ML-DFT-r2SCAN gives a-Si–Sr–Y–O (16.8 at.% Si, 12.1 at.% Sr, 10.2 at.% Y and 60.9 at.% O) (remark: a learned potential made the glass) an estimated gap with tail states of 4.37 eV. ML-DFT-r2SCAN predicts that U2Pt2In [P4/mbm] has a plasma frequency of 2.06 eV. ML-DFT-r2SCAN gives the (103) surface of CuAu2Zn [I4/mmm] a surface energy of 1.10 J/m2. ML-DFT-r2SCAN predicts that a film of Be$_3$Ba on Al$_2$O$_3$, with 4.5 interfacial O atoms per nm² (remark: a learned potential made the glass; this method failed a lab check) has an effective work function of 3.14 eV. ML-DFT-r2SCAN predicts that CoIrNiTi [Pmmm, orthorhombic] has a phonon-limited resistivity at 300 K of 14.6 μΩ cm. ML-r2SCAN+rVV10 predicts that the AuS$_2$Sn$_2$(1 0 0) surface [I4/mmm, tetragonal] has a work function of 4.48 eV. ML-DFT-r2SCAN predicts that a-Si–La–O–N (30.9 at.% Si, 9.2 at.% La, 28.1 at.% O and 31.7 at.% N) (remark: a learned potential made the glass) has a static dielectric constant of 11.7. ML-DFT-r2SCAN gives the dilute limit of S doping in zirconium [P6$_3$/mmc, hexagonal] a heat of solution from its element of -1.31 eV. ML-r2SCAN+rVV10 gives Bi$_4$LaNi$_2$Y [P4/mmm, tetragonal] a formation energy of -0.55 eV/atom. ML-r2SCAN+D3 gives amorphous Ge4Sb8S88 (remark: a learned potential made the glass) a formation energy of -0.01 eV/atom. ML-r2SCAN+rVV10 predicts that a-Ti–Si–W–O (16.6 at.% Ti, 8.4 at.% Si, 6.2 at.% W and 68.8 at.% O) (remark: a learned potential made the glass) has a density of 3.88 g/cm³. ML-DFT-r2SCAN predicts that Sn in the Ti matrix (T = 750 K) has a free energy of segregation to grain boundaries of -0.23 eV.